| crystal | symmetry | case | functional | remark | result |
|---|---|---|---|---|---|
| β-Al₁.₅In₀.₂₅Ga₀.₂₅O₃/β-(AlₓGa₁₋ₓ)₂O₃ (x = 0.625) heterojunction grown on β-Al₀.₅Ga₁.₅O₃(010) | - | - | an ML model of a dielectric-dependent hybrid + SOC | this method failed a lab check | electron barrier from β-Al₁.₅In₀.₂₅Ga₀.₂₅O₃ into β-Al₁.₂₅Ga₀.₇₅O₃ 0.37 eV |
| amorphous Si-S-Zn (26 at.% S and 13 at.% Zn, balance Si) | - | - | ML-r2SCAN+rVV10 | a learned potential made the glass | Young's modulus (Y) 73 GPa |
| CsSbO₃ | #14 | - | ML-HSE06 hybrid DFT | - | estimated energy band gap 4.15 eV |
| Ru3Sn | Pnma | (101) surface | ML-r2SCAN meta-GGA | - | Ead of C using r²SCAN 1.70 eV |
| Cs2SbBr5 | I4mm | (100) surface | ML-r2SCAN meta-GGA | - | ionization potential (IP) 6.05 eV |
| Bi₄BeSe₇ | #8 | - | ML-r2SCAN+rVV10 | - | estimated energy band gap 0.90 eV |
| tetragonal Bi₂O₂Se(101) on orthorhombic BaSiO₃(001) | - | - | ML-r2SCAN+rVV10 with HSE06 band edges | - | hole barrier from Bi₂O₂Se into BaSiO₃ 2.41 eV |
| 1L antimonene/Cu(110) | - | - | ML-r2SCAN+rVV10 | - | unrelaxed interfacial cleavage energy 1.31 J/m^2 |
| Au2Bi on CdTe(110) | - | - | ML-r2SCAN meta-GGA | - | γ_int 0.37 J/m^2 |
| P-3m1 MgAl2C2(0001) on R-3c LaAlO3(0001) | - | - | ML-r2SCAN+rVV10 | this method failed a lab check | interfacial work of separation 1.05 J/m^2 |
| TlSb(CrO₄)₂ | #12 | - | ML-HSE06 hybrid DFT | - | estimated energy band gap 2.27 eV |
| LiAg₇Al₈S₁₆ | #82 | for T = 300 K | ML-r2SCAN meta-GGA | - | isotope-pure lattice thermal conductivity (LTC) 0.87 W m⁻¹ K⁻¹ |
| Ba₁₀Sr₄CoNiSn | #194 | - | ML-r2SCAN meta-GGA | - | modulus of rigidity 6.8 GPa |
| Ba₂Nd₂HfMnS₈ | #140 | S vacancy (V(S)), in the growth regime where the defect forms most readily | ML-r2SCAN with HSE06 band edges | further charges may be stable | defect formation energy at mid-gap 0.11 eV |
| rhombohedral oxyfluoride-structured YOF(0001)/Os(0001) interface | - | - | ML-r2SCAN+rVV10 with HSE06 band edges | - | φBn 3.43 eV |
| La₄Co₃Pt | #25 | - | ML-r2SCAN meta-GGA | - | B0 53 GPa |
| fluorite-structured BaF₂(111)/Os(0001) interface | - | - | ML-r2SCAN+rVV10 | this method failed a lab check | interfacial work of separation 0.59 J/m^2 |
| BaLaAl₂Ge₂ | #164 | - | ML-r2SCAN meta-GGA | - | modulus of rigidity 44.7 GPa |
| β-(AlₓGa₁₋ₓ)₂O₃ (x = 0.375)/β-Al₁.₂₅In₀.₅Ga₀.₂₅O₃ heterojunction grown on β-Ga₂O₃(2̄01) | - | - | an ML model of a dielectric-dependent hybrid + SOC | this method failed a lab check | hole barrier from β-Al₀.₇₅Ga₁.₂₅O₃ into β-Al₁.₂₅In₀.₅Ga₀.₂₅O₃ -0.22 eV |
| Zr₃Al₄C₂ | #63 | (010) surface | an ML model of the study of adsorption in HSE06 (starting from r2SCAN+rVV10's structures) | - | CO adsorption energy (HSE06) -1.28 eV |
| BaS2 | C2/c | O on S's site | ML-r2SCAN+rVV10 with HSE06 band edges | further charges may be stable | acceptor level (0/-) above Ev 2.14 eV |
| BaMg4Al2 | I4/mmm | - | ML-r2SCAN meta-GGA | - | estimated energy band gap 0.00 eV |
| Cd₅CaTe₆ | #12 | - | ML-r2SCAN+rVV10 | - | modulus of rigidity 23.6 GPa |
| ScIn₇N₈ | #8 | In on the N site (In(N)) | ML-r2SCAN with HSE06 band edges | further charges may be stable | donor level (+/0) above Ev 1.20 eV |